# Estimates from a network trained on simulations for known or invented materials

Within ML-r²SCAN, In1 Mg1 Sc1 Se4 (Imma) is found to have a r2SCAN-calculated ε$_{inf}$ of 7.14. Within ML-r²SCAN, Cd2 In1 Li1 Te4 (I-42m) is found to have a r2SCAN-calculated ε$_{inf}$ of 6.90. Ba4Nb2S9 (P-3c1) was studied in ML-r²SCAN, where its electronic part of the relative permittivity (ε$_{el}$) equals 6.51. Mg2BeTe2Se (Cmc21) was studied in ML-r²SCAN, where its r2SCAN-calculated ε$_{inf}$ equals 5.36. Within ML-r²SCAN, Ir1 S1 Sb1 Se1 Zn1 (P-1) is found to have a r2SCAN-calculated ε$_{inf}$ of 12.5. Hg1 Se4 Si1 Zn1 (I-4) was studied in ML-r²SCAN, where its r2SCAN-calculated ε$_{inf}$ equals 7.13. B2 H10 Li1 N2 Na1 (P-1) was studied in ML-HSE06, where its electronic part of the relative permittivity (ε$_{el}$) equals 2.32. Within ML-r²SCAN, Na3 Sb1 Te4 (Cc) is found to have an electronic part of the relative permittivity (ε$_{el}$) of 7.08. Ca2 Mg10 Sn3 Te15 (P2$_1$/c) was studied in ML-r²SCAN, where its r2SCAN-calculated ε$_{inf}$ equals 8.2. Within ML-HSE06, Ag1 Au1 Br2 O6 (Pmna) is found to have an electronic part of the relative permittivity (ε$_{el}$) of 3.98. As1 Ca1 Li1 Mo2 O10 (P-42$_1$m) was studied in ML-HSE06, where its electronic part of the relative permittivity (ε$_{el}$) equals 3.33. Within ML-r²SCAN, F6 O1 Te4 (P2$_1$2$_1$2$_1$) is found to have an electronic part of the relative permittivity (ε$_{el}$) of 3.95. Within ML-r²SCAN, Ag1 Ga1 O6 W2 (P2$_1$/c) is found to have an electronic part of the relative permittivity (ε$_{el}$) of 8.5. Within ML-HSE06, on the structure from r2SCAN+U, Al2 Cs3 In1 O24 Se6 (C2/m) is found to have an electronic part of the relative permittivity (ε$_{el}$) of 2.60. ordered Ba$_{0.8}$Ca$_{0.2}$Te (I4/mmm) was studied in ML-HSE06, where its electronic part of the relative permittivity (ε$_{el}$) equals 5.39. Within ML-r²SCAN, Bi12 S20 Sn1 (P1) is found to have an electronic part of the relative permittivity (ε$_{el}$) of 10.5. Within ML-PBEsol+U, La2 O4 Sr1 (Cmce) is found to have an electronic part of the relative permittivity (ε$_{el}$) of 4.29. S3 Sc2 (P2$_1$/c) was studied in ML-r2SCAN and r2SCAN+rVV10, where its electronic part of the relative permittivity (ε$_{el}$) equals 7.65. Within ML-r²SCAN, Bi4 Sb2 Se15 Sr6 (P-3m1) is found to have a r2SCAN-calculated ε$_{inf}$ of 10.2. Within ML-r2SCAN and r2SCAN+rVV10, Rb2CeAcS4 (P2/m) is found to have an electronic part of the relative permittivity (ε$_{el}$) of 4.16. F6 S1 Tl2 (P-1) was studied in ML-HSE06, where its electronic part of the relative permittivity (ε$_{el}$) equals 2.82. Bi5 O12 Si2 (Pmn2$_1$) was studied in ML-r2SCAN+U and HSE06, where its electronic part of the relative permittivity (ε$_{el}$) equals 4.95. Ba2 Cl1 P1 (R-3m) was studied in ML-HSE06, where its electronic part of the relative permittivity (ε$_{el}$) equals 4.88. Ho1 Na1 O6 S2 (R3) was studied in ML-r²SCAN, where its r2SCAN-calculated ε$_{inf}$ equals 2.80.